Surrogate-model predictions

We ran ML-r²SCAN+rVV10 on HfO2(001) [P4_2/nmc] with a ZrSiS(001) [P4/nmm] overlayer (remark: this method failed a lab check: work of separation) and found that its work of separation per unit area is 1.79 J/m².